Nickel vacancy diffusion in La2FeNi (P-3m1, No. 164) (path: the easiest) was studied in ML-r2SCAN on a learned potential's paths, where its migration barrier Em equals 1.09 eV.
Within ML-r2SCAN with HSE06's shift, tantalum germanium silicon oxide glass (Ta0.54Ge0.4Si0.06O2.27) (remark: a learned potential made the glass; this method failed a lab check) is found to have a predicted Eg (Tauc) of 5.00 eV.